Calculated results with some random noise added

MgO [Fm-3m, No. 225], Sc(Mg)–Vac(Mg) pair / approximate HSE / (-/0) level relative to the valence band maximum: 0.84 eV
cubic Y2O3 [Ia-3, No. 206], F(O)–Si(Y) pair / approximate HSE / (2-/-) level relative to the valence band maximum: 5.13 eV